germanium (110) [Fd-3m] on an yttrium oxide (110) [Ia-3] substrate | ML-r²SCAN+rVV10 (remark: this method failed a lab check) | work per unit area to separate the interface into two free surfaces 1.30 J/m2
Co17Fe58Ta5Zr20 metallic glass | ML-DFT (r2SCAN) (remark: a learned potential made the glass) | mass density 8.19 g/cm³
GaAs0.25Sb0.75/MgSe0.875Te0.125 heterojunction, (110) orientation, at the in-plane lattice constant of InP | ML-HSE06 + spin-orbit coupling (remark: this method failed a lab check) | band offset CBM(MgSe0.875Te0.125) − CBM(GaAs0.25Sb0.75) 0.29 eV
C2H7AsO2 (C2/c), La on H's site | ML-DD-RSH-CAM (remark: further charges may be stable) | ε(+1/0) − E_v 4.80 eV